Learned estimates of DFT results for real and hypothetical materials (not first-principles results)

a-Si17.4B13.2Al10.7O34.6N24.1 | ML-r²SCAN+rVV10 (remark: a learned potential made the glass) | ΔE_f -2.06 eV/atom
amorphous tin indium tungsten oxide (Sn0.75In0.19W0.06O1.965) | ML-r²SCAN+rVV10 (remark: a learned potential made the glass) | ΔE_f -1.78 eV/atom
amorphous silicon calcium scandium oxide (Si0.52Ca0.43Sc0.05O1.545) | ML-r²SCAN+rVV10 (remark: a learned potential made the glass) | ΔE_f -3.22 eV/atom
W-Ni-P-B metallic glass (31 at.% Ni, 19 at.% P and 8 at.% B, balance W) | ML-DFT (r2SCAN) (remark: a learned potential made the glass) | ΔE_f -0.04 eV/atom
amorphous hafnium aluminum tantalum oxide (Hf0.51Al0.28Ta0.21O1.965) | ML-r²SCAN+rVV10 (remark: a learned potential made the glass) | ΔE_f -3.44 eV/atom
a-Sn-La-O (cation ratio Sn:La = 86:14) | ML-r²SCAN+rVV10 (remark: a learned potential made the glass) | ΔE_f -2.00 eV/atom
a-Se-Fe-S (34 at.% Fe and 29 at.% S, balance Se) | ML-r²SCAN+rVV10 (remark: a learned potential made the glass) | ΔE_f -0.34 eV/atom
a-Pb-S-Te-Si (37 at.% S, 19 at.% Te and 5 at.% Si, balance Pb) | ML-r²SCAN+rVV10 (remark: a learned potential made the glass) | ΔE_f -0.40 eV/atom
a-C-Nb (45 at.% Nb, balance C, 2.315 g/cm3) | ML-r²SCAN+rVV10 (remark: a learned potential made the glass) | ΔE_f -0.02 eV/atom
amorphous Ni60Ti25N15 | ML-DFT (r2SCAN) (remark: a learned potential made the glass) | ΔE_f -0.46 eV/atom
amorphous gallium zinc boron oxide (Ga0.41Zn0.3B0.29O1.35) | ML-r²SCAN+rVV10 (remark: a learned potential made the glass) | ΔE_f -2.06 eV/atom
amorphous Si37Zr36W27 oxide | ML-r²SCAN+rVV10 (remark: a learned potential made the glass) | ΔE_f -2.92 eV/atom